Estimates for ideal, clean interfaces

formula & functional & remark & result \\
\hline
cubic SrPd$_{2}$(111)/hexagonal Ta$_{3}$AlC$_{2}$(0001) stack & estimated r2SCAN+rVV10 & - & work per unit area to separate the interface into two free surfaces 2.73 J/m^2 \\
NiAl(110) coating on Al$_{2}$SiO$_{5}$(001) & estimated r2SCAN+rVV10 & this method failed a lab check: a work of adhesion's change between two substrates & reversible work per unit area to separate the interface into two free surfaces 1.06 J/m^2 \\
Sc(0001) coating on Nb$_{2}$O$_{5}$(110) & estimated r2SCAN+rVV10 & this method failed a lab check: a work of adhesion's change between two substrates & reversible work per unit area to separate the interface into two free surfaces 3.75 J/m^2 \\
cubic FeNi$_{3}$(110)/rhombohedral GeTe(11$\bar{2}$0) stack & estimated r2SCAN+rVV10 & this method failed a lab check: work of separation & work per unit area to separate the interface into two free surfaces 2.63 J/m^2 \\
monoclinic Co$_{2}$Al$_{9}$(001)/hexagonal Lu(0001) stack & estimated r2SCAN+rVV10 & - & work per unit area to separate the interface into two free surfaces 3.21 J/m^2 \\
Cu(001) on C-ended Ti3AlC(111) (antiperovskite structure) & estimated r2SCAN+rVV10 & this method has passed no lab check, and failed one on pairs that react & reversible work per unit area to separate the interface into two free surfaces 3.48 J/m^2 \\
cubic PrCd(110)/cubic YPtSb(110) stack & estimated r2SCAN+rVV10 & this method failed a lab check: work of separation & work per unit area to separate the interface into two free surfaces 1.95 J/m^2 \\
P-3m1 CaCd2Sb2(0001) on P3221 SiO2(01-11) & estimated r2SCAN+rVV10 & - & work per unit area to separate the interface into two free surfaces 0.79 J/m^2 \\
orthorhombic SrCO$_{3}$(001)/trigonal CaMg$_{2}$N$_{2}$(0001) stack & estimated r2SCAN+rVV10 & - & work per unit area to separate the interface into two free surfaces 0.8 J/m^2 \\
cubic Pt(110)/cubic VTc(110) stack & estimated r2SCAN+rVV10 & - & work per unit area to separate the interface into two free surfaces 5.27 J/m^2 \\
tetragonal WB(001)/tetragonal Ti$_{2}$N(110) stack & estimated r2SCAN+rVV10 & - & work per unit area to separate the interface into two free surfaces 4.44 J/m^2 \\
P4/mmm NbIr(110) on P-1 CaGe2O5(10-1) & estimated r2SCAN+rVV10 & this method failed a lab check: work of separation & work per unit area to separate the interface into two free surfaces 2.59 J/m^2 \\
rhombohedral As(0001)/cubic GaN(110) stack & estimated r2SCAN+rVV10 & this method failed a lab check: work of separation & work per unit area to separate the interface into two free surfaces 0.6 J/m^2 \\
cubic NiSi$_{2}$(110)/cubic Mo(100) stack & estimated r2SCAN+rVV10 & - & work per unit area to separate the interface into two free surfaces 4.32 J/m^2 \\
tetragonal NbRu(110)/cubic MgO(100) stack & estimated r2SCAN+rVV10 & this method failed a lab check: work of separation & work per unit area to separate the interface into two free surfaces 1.22 J/m^2 \\
P63/mmc Zr(0001) on Pnma CaSnO3(100) & estimated r2SCAN+rVV10 & this method failed a lab check: work of separation & work per unit area to separate the interface into two free surfaces 4.24 J/m^2 \\